Machine-learning estimates for known or invented materials (not simulated directly):

When the InGaAs (25% In)/InGaP (25% In) heterojunction grown on GaAs(001) is calculated with ML-HSE06+SOC (remark: this method failed a lab check), the CBO (In0.25Ga0.75P relative to In0.25Ga0.75As) is 0.49 eV. When the InAlP (93.75% In)/AlAsP (37.5% P) heterojunction grown on InP(001) is calculated with ML-HSE06+SOC (remark: this method failed a lab check), the CBO (AlAs0.625P0.375 relative to In0.9375Al0.0625P) is 0.08 eV.